Estimates from a network trained on simulations for known or invented materials:

With ML-r²SCAN+U, we obtain for monoclinic TiHfCe2Br2O6 (space group Pc) a shear modulus of 42.9 GPa.

Calculations on tetragonal CaSrGe2As4 (space group I-42d) with ML-r²SCAN+rVV10 yield an estimated energy band gap of 0.30 eV.

With ML-r²SCAN+rVV10 with HSE06 band edges, we obtain for Mo(110)/CuAlO2(01−12) an electron barrier height of 1.82 eV.

Calculations on the (001) surface of K2Rb3Na10Tl5I20 (space group P2/m) with ML-r²SCAN+rVV10 yield a valence band maximum below the vacuum level of 5.67 eV.

Calculations on Al–Si–La–O–N glass (24 at.% Al, 11.8 at.% Si, 6.3 at.% La, 35.3 at.% O and 22.6 at.% N) with ML-DFT-HSE06 (remark: a learned potential made the glass) yield an estimated band gap including tail states of 4.07 eV.

Calculations on MoBO3 (space group R-3c) with ML-rev-vdW-DF2 yield an estimated energy band gap of 0.92 eV.

With ML-r²SCAN with HSE06 band edges, we obtain for Eu on the Sr site (Eu_{Sr}) in cubic Sr3BaF8 (space group Pm-3m) (remark: further charges may be stable) a (+/0) level relative to the valence band maximum of 5.21 eV.

Calculations on Cl in Al at 850 K with ML-DFT-r2SCAN yield a grain boundary segregation free energy of -1.39 eV.

Calculations on a β-(Al0.375Ga0.625)2O3/β-AlGaO3 heterostructure, strained to β-Al0.5In0.25Ga1.25O3 (010) with an ML model of a dielectric-dependent hybrid + SOC (remark: this method failed a lab check) yield a ΔE_c (β-AlGaO3 relative to β-Al0.75Ga1.25O3) of 0.31 eV.

Calculations on vanadium vacancy (v_{V}) diffusion in orthorhombic TaVO4 (space group Pbcn) (ion charge: 3, path: the easiest) with ML-r²SCAN on a learned potential's paths yield a migration barrier E_m of 2.02 eV.

Calculations on rhombohedral Zr2ScB2N2 (space group R-3m) with ML-DFT-r2SCAN yield a plasma energy ħω_p of 4.78 eV.

Calculations on YPd3 on a Ga2AsSb(001) substrate with ML-DFT-r2SCAN yield an interfacial energy γ of 0.16 J/m2.

With ML-r²SCAN+rVV10, we obtain for Imm2 Cu2SnTe3(010) on P63/m Si3N4(10-10), fit 2 (remark: this method failed a lab check) a W_sep of 1.11 J/m2.

With ML-DFT-r2SCAN, we obtain for Mg–Ga–Ta–O glass (19.4 at.% Mg, 12.6 at.% Ga, 8.5 at.% Ta and 59.5 at.% O) (remark: a learned potential made the glass) an energy of formation per atom of -2.70 eV atom⁻¹.

With ML-DFT-r2SCAN, we obtain for tetragonal Cu2CaSb2 (space group P4/nmm) a shear modulus of 18.8 GPa.

With ML-r²SCAN+rVV10, we obtain for monoclinic C2H4B2O2 (space group C2/c) a formation energy from the elements of -0.67 eV atom⁻¹.

With ML-DFT-r2SCAN, we obtain for amorphous Al89Ni6Si5 oxynitride with 50% N (remark: a learned potential made the glass) a low-frequency dielectric constant of 9.7.

Calculations on a La-on-Rh antisite defect (La_{Rh}) in orthorhombic lanthanum rhodium oxide (space group Pnma) with ML-r²SCAN with HSE06 band edges (remark: further charges may be stable) yield a (+/0) level relative to the valence band maximum of 0.27 eV.

With an ML model of a dielectric-dependent hybrid + SOC, we obtain for a LaGa0.5Sc0.5O3/K0.5Na0.5TaO3 heterostructure, strained to LaGa0.5Sc0.5O3 (001) (remark: this method failed a lab check) a ΔE_v (LaGa0.5Sc0.5O3 relative to K0.5Na0.5TaO3) of 0.09 eV.

Calculations on Si–Ge–P–O glass (13.8 at.% Si, 10.6 at.% Ge, 7.7 at.% P and 67.9 at.% O) with ML-r²SCAN+rVV10 (remark: a learned potential made the glass) yield a ρ of 2.82 g/cm^3.

Calculations on CuMgMo2N3 (space group Cmmm) with ML-DFT-HSE06 yield an estimated energy band gap of 0.00 eV.

With ML-r²SCAN+rVV10, we obtain for the LiBr(100)/polar orthorhombic ZrO2(110) interface (remark: this method failed a lab check) a W_sep of 0.92 J/m2.

With ML-DFT-r2SCAN, we obtain for trigonal Sn2K2Si2O7 (space group P-3m1) (300 K) a lattice contribution to thermal conductivity in the isotopically pure limit of 3.3 W m⁻¹ K⁻¹.

With ML-PBEsol + SOC, we obtain for trigonal LiTe2 (space group P-31m) an electron-phonon resistivity at 300 K of 54 μΩ-cm.